ML estimates for real and hypothetical materials:

crystal & space group & method & result \\
\hline
Ba$_2$Sr$_6$Al$_{21}$V$_4$ & Cmce & ML-r²SCAN & Drude plasma frequency 1.66 eV \\
Pt$_3$InSi$_2$ & P1 & ML-r²SCAN & modulus of rigidity (G) 54 GPa \\